Machine-learning estimates, not calculations

[ML-predicted r²SCAN+rVV10] Pt2Si (112) [I4/mmm] deposited on Rb2PtCl6 (110) [Fm-3m] (remark: this method failed a lab check: work of separation): ideal work of separation (W_sep) = 0.55 J m-2
[ML-predicted r²SCAN+rVV10] Mo2B (101) [I4/mcm] deposited on ScPt3 (100) [Pm-3m]: ideal work of separation (W_sep) = 4.91 J m-2
[ML-predicted r²SCAN+rVV10] I4/mcm Nb5Si3(101) on P-62m TaN(10-11): ideal work of separation (W_sep) = 3.44 J m-2
[ML-predicted r²SCAN+rVV10] W (111) [Im-3m] deposited on Sc2S3 (001) [Fddd] (remark: this method failed a lab check: work of separation): ideal work of separation (W_sep) = 2.04 J m-2